{"compound": "Sc7Pt2Se2 (011)", "space_group": "Imm2", "method": "ML-r2SCAN", "surface energy [J m-2]": 1.07}
{"compound": "ZnO–ZrO2–In2O3 glass (42.5 mol% ZnO, 42.5 mol% ZrO2, 14.9 mol% In2O3)", "method": "ML-r2SCAN+rVV10", "remark": "a learned potential made the glass", "formation energy [eV per atom]": -2.53}